Rough figures, taken from calculations and perturbed at random.

The approximate r2SCAN+rVV10 with HSE06 band edges result for the VBM of CdTe relative to Y2SiO5 of a CdTe(100)/Y2SiO5(10-1) junction is 3.27 eV.
The predicted VBM of GaF3 relative to TeO2 for a GaF3(01-12)/TeO2(100) junction, using approximate r2SCAN+rVV10 with HSE06 band edges, is -7.2 eV.
When a NaF(100)/HfSiO4(110) junction is treated with approximate r2SCAN+rVV10 with HSE06 band edges, the VBM of NaF relative to HfSiO4 is about 0.37 eV.
System: an YN(100)/AlInP2(001) [zincblende (100)] junction; functional: approximate r2SCAN+rVV10 with HSE06 band edges; VBM of YN relative to AlInP2: about -0.5 eV.
Entry for I-4 ZnIn2Te4(100) on F-43m AlSb(100): approximate r2SCAN+rVV10 with HSE06 band edges VBM of ZnIn2Te4 relative to AlSb = about 0.0 eV.
Property: VBM of B6P relative to CrN; system: a B6P(10-11)/CrN(100) junction; approximate r2SCAN+rVV10 with HSE06 band edges value: about -0.83 eV.
